Predictions of a model fitted to DFT for known or invented materials (not first-principles results)

With ML-r2SCAN meta-GGA, we obtain for Pt4La3Sb4 (space group No. 71) an interband ε2 (1 eV) of 24.

Calculations on La6BiSb3As2 (space group C2/m) with ML-r2SCAN meta-GGA yield a permittivity at 633 nm (ε1) of 8.

Calculations on NbTi7Ta21Te3O48 (space group No. 194) with ML-r²SCAN+U yield an estimated least direct gap of 0.7 eV.

With ML-r2SCAN meta-GGA, we obtain for Ca2MgPt4Ge3 (space group P-4m2) a lowest plasma frequency of 3.7 eV.

Calculations on MnH2S (space group No. 123) with ML-r2SCAN meta-GGA yield a net magnetic moment of 0.00 μB/atom.

With ML-r2SCAN meta-GGA, we obtain for Au2Nb2ZrMg2Sc (space group No. 115) a daylight through a 10 nm film of 23 %.

Calculations on Ga2Sr3O6 (001) (space group No. 15) with ML-r2SCAN meta-GGA yield a filled surface states above valence top of 0.38 eV.

With ML-HSE06 hybrid DFT, we obtain for the Se_F defect in AgBaSeF (space group No. 129) (remark: further charges may be stable) a transition level below conduction band (+1/0) of 1.8 eV.

With ML-r²SCAN+U, we obtain for Fe2YbK6F15 (space group No. 73) a vibrational free energy (1000 K) of -342 meV/atom.

With ML-r2SCAN meta-GGA, we obtain for a neutral Mo vacancy in Mo3Cd2Ga (space group R-3m) a change of the net moment by a vacancy of 0.00 μB.

With ML-r²SCAN shifted to the HSE06 gap, we obtain for SnLiBr5 (space group No. 15) a direct absorption at 589 nm of 0 per μm.

Calculations on PbMgTm (space group No. 62) with ML-r2SCAN meta-GGA yield a states at Fermi level with spin-orbit coupling of 0.45 per eV per atom.